{"formula": "Ba2Rh", "sg": "C2/m", "xc": "ML-r2SCAN+rVV10", "solar absorptance αs (opaque) [%]": 53}
{"formula": "La2Ni3ZnP4", "sg": "P-4m2", "xc": "ML-r2SCAN", "solar absorptance αs (opaque) [%]": 49}
{"formula": "Rh6IrAu5", "sg": "Immm", "xc": "ML-r2SCAN", "solar absorptance αs (opaque) [%]": 24}
{"formula": "Ga3Y2", "sg": "Cmcm", "xc": "ML-r2SCAN", "solar absorptance αs (opaque) [%]": 48}